Estimates from a network trained on simulations for materials that may not exist (not calculations):

We ran ML-r2SCAN on Tl₂Mo₄O₁₅ (P1̄) and found that its estimated band gap is 2.3 eV.
When the (101̄) facet of Na₂TiO₂(O₂) (C2/c) is calculated with ML-r2SCAN, the surface energy per unit area is 0.5 J/m2.
We ran ML-r2SCAN+rVV10 on C14H24Cl12MnBr8Nb6 (Fm-3m) and found that its estimated band gap is 0.8 eV.
We ran ML-r2SCAN+rVV10 on Ti₂InN(0001) on top of TaVO₅(100) (remark: this method failed a lab check) and found that its ideal work of separation (W_sep) is 3.0 J/m2.
We ran ML-r2SCAN on La₃Y₂P₅ (Fm3̄m) and found that its shear modulus μ is 51 GPa.
We ran ML-r2SCAN on Ir/Ru site exchange in Ca₂RuIrO₆ (C2/m) (charge: 0) and found that its swap energy ΔE_swap for two nearby atoms is -0.1 eV.
When a β-Ga₂O₃/β-Al₁.₂₅In₀.₅Ga₀.₂₅O₃ heterostructure, pseudomorphic on β-Al₁.₂₅In₀.₂₅Ga₀.₅O₃(001) is calculated with an ML model of a dielectric-dependent hybrid + spin-orbit coupling (remark: this method failed a lab check), the conduction band discontinuity ΔEc (positive if higher in β-Al₁.₂₅In₀.₅Ga₀.₂₅O₃) is 0.4 eV.
We ran ML-HSE06 on Ca₂NiTe₄O₁₀Br₂ (Pm) and found that its optical dielectric constant is 3.9.
We ran an ML model of a dielectric-dependent hybrid + spin-orbit coupling on a PbSnO₃/LaScO₃ heterostructure, pseudomorphic on BaSnO₃(001) (remark: this method failed a lab check) and found that its valence band discontinuity ΔEv (positive if higher in PbSnO₃) is 0.5 eV.
When MgCdGaPCl₃ (C2/c) is calculated with ML-r2SCAN+rVV10, the incompressibility is 31 GPa.
When K₂O(111) on a cubic CdS(110) substrate is calculated with ML-r2SCAN+rVV10 with HSE06 band edges, the valence band discontinuity ΔEv (positive if higher in K₂O) is 1.8 eV.
We ran ML-r2SCAN+rVV10 with HSE06 band edges on PbSb₂O₆(101̄2) on a SiO₂(110) (I4̄2d) substrate and found that its valence band discontinuity ΔEv (positive if higher in PbSb₂O₆) is 1.8 eV.